Read every value below as a machine-learned estimate of what the stated method would give, not as a calculation or measurement. Some random noise has been added.

Within estimated HSE06, the interstitial binding energy (relative to the existing neutral cluster and a distant neutral interstitial, positive if bound) for one Na atom in an interstitial position attached to a complex of one vacancy and two As on adjoining lattice sites in germanium comes to about 1.57 eV.
This section concerns a single Ni interstitial trapped by a vacancy with four S on neighbouring lattice sites in germanium (remark: all defects neutral), whose stepwise interstitial binding energy in estimated HSE06 is 1.5 eV.
If you need the vacancy-dopant cluster binding energy (amount by which the neutral cluster lies below all its isolated neutral parts) for the vacancy-dopant cluster Sn4V in silicon, estimated HSE06 gives about 3.2 eV.
Evaluating the binding energy of the added interstitial for a vacancy with three S on neighbouring lattice sites in Ge (Fd-3m) after capturing one Li atom in an interstitial position (remark: all defects neutral) with estimated HSE06 gives 1.76 eV.
Our estimated HSE06 estimate of the trapping energy (energy released when the neutral cluster binds one more neutral interstitial) for the defect in silicon made by adding a single Nb interstitial to a vacancy with two B on neighbouring lattice sites is 3.9 eV.
Estimated HSE06 | Ga at a site normally held by Si and one B atom in place of a host Si atom in adjacent positions in the Si lattice | association energy (energy released on pairing, with all species neutral) | 0.3 eV
In the estimated HSE06 description of a defect pair in SiGe with Zn on the Ge sublattice next to Na at an interstitial site, the association energy (energy released on pairing, with all species neutral) is 1.54 eV.
In the estimated HSE06 description of one Ni atom in place of a host Si atom as a nearest neighbour of Pd at an interstitial site in SiGe (F-43m), the binding energy (drop in energy from two distant neutral defects to one neutral pair) is about 1.5 eV.
As for the 1NN complex of an interstitial Au atom with Se occupying one Si site in silicon (remark: all defects neutral), the defect-defect binding energy with estimated HSE06 comes out at 0.91 eV.
For a system consisting of substitutional Ga on the Ge site and Ta at a site normally held by Si on neighbouring sites in SiGe (F-43m), the estimated HSE06 defect-pair binding energy (all species neutral, positive for attraction) is 1.0 eV.
For the pair binding energy (energy of the isolated neutral defects minus that of the neutral pair) for the N_i defect next to Na occupying one Si site in SiGe, the estimated HSE06 value is 1.5 eV.
In the case of the first-neighbour pair formed by Ta at a site normally held by Si and the Cd-on-Si substitution in Si (Fd-3m), the binding energy (cost of moving the two defects far apart, all species neutral) from estimated HSE06 is 1.2 eV.
Estimated HSE06 puts the defect-defect binding energy for the nearest-neighbour configuration of Sb on the Ge sublattice and an extra Zr atom between lattice sites in Ge (Fd-3m) (remark: all defects neutral) at about 0.20 eV.
Next is the defect in silicon made by adding the F interstitial to a vacancy whose nearest neighbours include three In, where estimated HSE06 puts the trap binding energy (last interstitial only, all species neutral, positive if trapped) at 2.5 eV.
The estimated HSE06 functional places the defect-defect binding energy for an extra W atom between lattice sites and the Hf interstitial on neighbouring sites in Ge (Fd-3m) (remark: all defects neutral) at about 1.7 eV.
